Crystal  Symmetry  Case  Method  Remark  Result
EuVO$_4$ (europium orthovanadate)  I4$_1$/amd  -  ML-r2SCAN and HSE06  -  ε(0) 12
Fe$_6$Pd$_7$Ga  R$\bar{3}$  -  ML-r2SCAN  -  bulk modulus B 174 GPa
NaBaAlWO$_6$  F$\bar{4}$3m  -  ML-r2SCAN  -  elastic shear modulus 106 GPa
ordered In$_{0.875}$Ga$_{0.125}$P  F$\bar{4}$3m  $\mathrm{Zn_{In}}$ center  an ML model of the study of a defect (r2SCAN+rVV10, against HSE06's band edges)  further charges may be stable  defect formation enthalpy at mid-gap E$_F$ under the growth conditions most favourable to the defect 0.2 eV
La$_3$FeSn$_3$  C2/m  -  ML-r2SCAN  -  enthalpy of formation -0.7 eV/atom
LiCa7Pt24O48  Cmmm  -  ML-PBEsol  -  resistivity ρ at 300 K 26 μΩ·cm
6H SiC(0001)B grown on NdBO$_3$(100)  -  -  ML-r2SCAN+rVV10 with HSE06 band edges  4f levels left out  ΔE$_v$ (SiC relative to NdBO$_3$) 2.7 eV
interface between LaC$_2$ and GaN(000$\bar{1}$)  -  -  ML-r2SCAN  -  interfacial energy per unit area (γ$_{int}$) 0.6 J/m²
a-SiO$_2$/a-HfO$_2$ heterostructure with a ternary oxide interlayer of 50 cation% Mg and 50 cation% Sm  -  -  ML-r2SCAN  a learned potential made the glass; this method failed a lab check; the HfO2 is largely crystalline  gate threshold voltage shift -0.43 V
RbH(110) grown on MgGeP$_2$(100)  -  -  ML-r2SCAN+rVV10 with HSE06 band edges  -  ΔE$_v$ (RbH relative to MgGeP$_2$) -1.0 eV
Tc$_3$Al on amorphous ZrO$_2$  -  -  ML-r2SCAN  a learned potential made the glass  work of adhesion W$_{ad}$ for rigid separation 2.5 J/m²
Ba$_2$Cl$_3$F$_{13}$(11$\bar{2}$) surface  P$\bar{1}$  -  ML-r2SCAN  -  surface energy 0.2 J/m²
CdAl$_2$Se$_4$ (cadmium aluminum selenide)  Fd$\bar{3}$m  -  ML-r2SCAN+rVV10  without LO-TO splitting  top zone-centre optical mode 360 cm-1
non-crystalline Ta$_{0.54}$Si$_{0.28}$Al$_{0.13}$Mg$_{0.05}$O$_{2.155}$  -  -  ML-r2SCAN  a learned potential made the glass  estimated band gap including tail states 3.8 eV
monolayer HfS2 on Mg(0001)  -  -  ML-r2SCAN+rVV10 with HSE06 band edges  this method failed a lab check  n-type Schottky barrier 0.3 eV
PtTe$_2$/1L-SnS junction  -  -  ML-r2SCAN+rVV10  -  work of adhesion W$_{adh}$ for rigid separation 0.4 J/m²
Ba$_9$Sn$_{11}$O$_{30}$  P1  -  ML-HSE06  -  high-frequency dielectric constant 4.3
TeNBr bilayer (space group No. 59)  -  -  ML-r2SCAN+rVV10  this method failed a lab check  work of adhesion 0.24 J/m²
Ta$_2$CSSb  P3m1  -  ML-r2SCAN+rVV10  -  bulk modulus B 85 GPa
Cs$_2$Na$_2$UPaSe$_6$  P2$_1$/m  -  ML-r2SCAN+rVV10  -  electron effective mass m* 8 m0
EuPt$_4$In$_8$  I4/mmm  -  ML-PBEsol  -  resistivity ρ at 300 K 21 μΩ·cm
LiMo2(PO4)3  P21/m  -  ML-r2SCAN+U  -  electron effective mass m* 8 m0
CoSi$_2$(110)/1L-MoSe$_2$ junction  -  -  ML-r2SCAN+rVV10  -  work of adhesion W$_{adh}$ for rigid separation 0.7 J/m²
SrCu$_5$B$_2$O$_{10}$  Cc  -  ML-r2SCAN+U  -  hole effective mass m$_h$* 7 m0
Ca$_7$BeSe$_8$O$_{32}$  P1  -  ML-r2SCAN  -  bulk modulus B 60 GPa
Bi$_3$Nb on amorphous Al$_2$O$_3$  -  -  ML-r2SCAN  a learned potential made the glass  work of adhesion W$_{ad}$ for rigid separation 0.2 J/m²
non-crystalline Ga$_{35}$Ge$_9$Te$_{56}$  -  -  ML-r2SCAN  a learned potential made the glass  low-frequency dielectric constant 17
Fe$_2$Si$_9$Ag$_4$PdO$_{24}$  Pmn2$_1$  -  ML-HSE06, on the structure from r2SCAN+U  -  high-frequency dielectric constant 2.8
ordered Sn$_{0.875}$Si$_{0.125}$O$_2$  Immm  temperature: 300  ML-r2SCAN  -  r2SCAN-BTE orientationally averaged lattice thermal conductivity at 300 K in the isotopically pure limit 18 W m-1 K-1
Li2TiN2  P-3m1  (01-12) surface  ML-RPBE  -  Cl adsorption energy (RPBE) -1.0 eV
Sr$_2$Ta$_2$O$_7$ (strontium pyrotantalate)  Cmcm  -  ML-r2SCANh  -  high-frequency dielectric constant 4.0
CuBi$_3$Sb$_2$Te$_2$Se$_3$  P1  -  ML-r2SCAN+rVV10  -  hole effective mass m$_h$* 0.3 m0